Rough figures, taken from calculations and perturbed at random

HfSiO4 (I41/amd), diffusing In interstitials, q = +1, zircon-type / approximate HSE06 / long-range migration barrier (along [0 0 1]): 0.03 eV
4H-SiC, C-on-Si substitution with the V_Si defect as its nearest neighbour / approximate HSE06 (remark: C_Si–v_Si can rearrange into a lower defect) / -1/-2 thermodynamic level (from VBM): 2.24 eV